Output of a DFT surrogate (not calculations).

Within ML-r²SCAN, largely disordered TiLa on amorphous ZrO2 (remark: a learned potential made the glass) is found to have a work per unit area to separate the interface without relaxation of 4.40 J m-2.
largely disordered Zn₃Zr on a ZrO₂ substrate was studied in ML-r²SCAN (remark: a learned potential made the glass), where its work per unit area to separate the interface without relaxation equals 2.66 J m-2.
Within ML-r²SCAN, Au3Pt on amorphous Al2O3 with 4.5 O/nm² between them (remark: a learned potential made the glass) is found to have a work per unit area to separate the interface without relaxation of 2.01 J m-2.
V₃Ni on an Al₂O₃ substrate was studied in ML-r²SCAN (remark: a learned potential made the glass), where its work per unit area to separate the interface without relaxation equals 2.55 J m-2.
Within ML-r²SCAN, largely disordered Y₃Ru on a ZrO₂ substrate, with 7 O/nm² at the interface (remark: a learned potential made the glass) is found to have a work per unit area to separate the interface without relaxation of 4.22 J m-2.
Within ML-r²SCAN, BiNi on amorphous HfO2 (remark: a learned potential made the glass) is found to have a work per unit area to separate the interface without relaxation of 0.11 J m-2.
Within ML-r²SCAN, largely disordered BaTi on a SiO₂ substrate (remark: a learned potential made the glass) is found to have a work per unit area to separate the interface without relaxation of 3.10 J m-2.
Within ML-r²SCAN, largely disordered NiNb on a HfSiO₄ substrate, with 7 O/nm² at the interface (remark: a learned potential made the glass) is found to have a work per unit area to separate the interface without relaxation of 1.89 J m-2.